Machine-learning estimates, not calculations

Crystal	Method	Remark	Result
InGaAs$_2$(100) (P$\bar{4}$m2) [zincblende (110)]/InGaO$_3$(11$\bar{2}$0) (P6$_3$/mmc)	estimated r2SCAN+rVV10	-	work of interfacial separation 1.03 J m⁻²
DyH$_2$(111) (Fm$\bar{3}$m)/Al$_2$TiO$_5$(010) (Cmcm)	estimated r2SCAN+rVV10	this method failed a lab check: work of separation	work of interfacial separation 1.5 J m⁻²
NbN(10$\bar{1}$2) (P$\bar{6}$m2)/Au(100) (Fm$\bar{3}$m)	estimated r2SCAN+rVV10	-	work of interfacial separation 3.83 J m⁻²
V$_3$Ge(110) (Pm$\bar{3}$n)/NaCl(100) (Fm$\bar{3}$m)	estimated r2SCAN+rVV10	this method failed a lab check: work of separation	work of interfacial separation 0.84 J m⁻²
CdSiAs$_2$(101) (I$\bar{4}$2d)/InAs(110) (F$\bar{4}$3m)	estimated r2SCAN+rVV10	-	work of interfacial separation 0.69 J m⁻²
Cmcm YGe(001) on F-43m SiC(110)	estimated r2SCAN+rVV10	this method failed a lab check: work of separation	work of interfacial separation 2.09 J m⁻²
Rb$_2$CaH$_4$(001) (I4/mmm)/PtGeSe(100) (Pca2$_1$)	estimated r2SCAN+rVV10	-	work of interfacial separation 0.69 J m⁻²
rock salt-type KBr(110) with a Ca(111) overlayer	estimated r2SCAN+rVV10	this method failed a lab check: a work of adhesion's change between two substrates	work of separation (WoS) 0.37 J m⁻²
Pm-3m MgPd(100) on F-43m CdSe(100)	estimated r2SCAN+rVV10	this method failed a lab check: work of separation	work of interfacial separation 1.75 J m⁻²
Sc$_5$Ge$_3$(10$\bar{1}$0) (P6$_3$/mcm)/Hf(10$\bar{1}$1) (P6$_3$/mmc)	estimated r2SCAN+rVV10	-	work of interfacial separation 3.18 J m⁻²
Pmc21 ScAlN2(010) [wurtzite (10-10)] on Pnma NdBO3(101)	estimated r2SCAN+rVV10	-	work of interfacial separation 1.72 J m⁻²
P6/mmm TaB2(10-11) on I-4 InPS4(100)	estimated r2SCAN+rVV10	this method failed a lab check: work of separation	work of interfacial separation 1.19 J m⁻²
IrGe$_4$(0001) (P3$_1$21)/MgPSe$_3$(0001) (R$\bar{3}$)	estimated r2SCAN+rVV10	this method failed a lab check: work of separation	work of interfacial separation 0.55 J m⁻²
Pnma LaAsTe(100) on I4/mmm Ba2SnO4(001)	estimated r2SCAN+rVV10	-	work of interfacial separation 0.96 J m⁻²
ZrB$_{12}$(100) (Fm$\bar{3}$m)/NiSi(001) (Pnma)	estimated r2SCAN+rVV10	-	work of interfacial separation 3.29 J m⁻²
TiAl$_3$(112) (I4/mmm)/Pt$_2$Ge$_3$(100) (Pnma)	estimated r2SCAN+rVV10	-	work of interfacial separation 2.89 J m⁻²
SrHg(110) (Pm$\bar{3}$m)/Sb$_2$S$_3$(100) (Pnma)	estimated r2SCAN+rVV10	this method failed a lab check: work of separation	work of interfacial separation 1.22 J m⁻²
Imm2 SrSi6N8(100) on Pnnm OsSb2(101)	estimated r2SCAN+rVV10	-	work of interfacial separation 1.79 J m⁻²
Pt$_2$B(10$\bar{1}$0) (P6$_3$/mmc)/InF$_3$(0001) (R$\bar{3}$c)	estimated r2SCAN+rVV10	this method failed a lab check: work of separation	work of interfacial separation 0.94 J m⁻²
WTe$_2$(001) (Pmn2$_1$)/CoSi(111) (P2$_1$3)	estimated r2SCAN+rVV10	-	work of interfacial separation 1.84 J m⁻²
HgIn(01$\bar{1}$2) (R$\bar{3}$m)/ScAlN$_2$(100) (Pmc2$_1$) [wurtzite (11-20)]	estimated r2SCAN+rVV10	this method failed a lab check: work of separation	work of interfacial separation 1.16 J m⁻²
Pm-3m VRh3(110) on I4/mcm Nb5Ge3(211)	estimated r2SCAN+rVV10	-	work of interfacial separation 4.4 J m⁻²
ThIr$_5$(10$\bar{1}$0) (P6/mmm)/CoB(210) (Pnma)	estimated r2SCAN+rVV10	-	work of interfacial separation 3.92 J m⁻²
TaMoN(001) (P4/nmm)/Ti(10$\bar{1}$1) (P6$_3$/mmc)	estimated r2SCAN+rVV10	-	work of interfacial separation 3.35 J m⁻²